# Neural-network predictions for known or invented materials (not first-principles results)

According to ML-r2SCAN+rVV10, a neutral Ca vacancy in Ca2BiC (P4/nmm) (Ca-rich) has a defect formation enthalpy ΔH_f of 2.78 eV.
At the ML-r²SCAN level, a neutral lanthanum-site vacancy in orthorhombic LaRh2In2 (Cmc21) (in the lanthanum-rich limit) shows a defect formation enthalpy ΔH_f of 4.30 eV.
At the ML-r2SCAN+rVV10 level, a neutral mercury-site vacancy in orthorhombic ordered Mg0.75Hg0.25Se (Pmn21) (in the mercury-rich limit) shows a defect formation enthalpy ΔH_f of 3.18 eV.
At the ML-r²SCAN level, a neutral Cu vacancy in AgCuHgGeS4 (I-4) (Cu-rich) shows a defect formation enthalpy ΔH_f of 0.70 eV.
According to ML-r²SCAN, a neutral Ag vacancy in AgIrIn6 (P4/mmm) (Ag-rich) has a defect formation enthalpy ΔH_f of 0.04 eV.
According to ML-r²SCAN, a neutral oxygen-site vacancy in monoclinic C15H12ClNO2 (C2) (in the oxygen-rich limit) has a defect formation enthalpy ΔH_f of 2.87 eV.
According to ML-r²SCAN, a neutral Si vacancy in Cu5AlSi (P21/m) (Si-rich) has a defect formation enthalpy ΔH_f of 1.01 eV.
At the ML-r²SCAN level, a neutral titanium-site vacancy in tetragonal Zr3Ti3Pd16Al7 (P4/mmm) (in the titanium-rich limit) shows a defect formation enthalpy ΔH_f of 1.29 eV.